Compound, Symmetry, Theory, Predicted VBM–CBM gap [eV]
NbCrMnNiO6, No. 146, ML-HSE06, 3.33
HfLa4Ge3Se4O10, No. 20, ML-HSE06, 3.13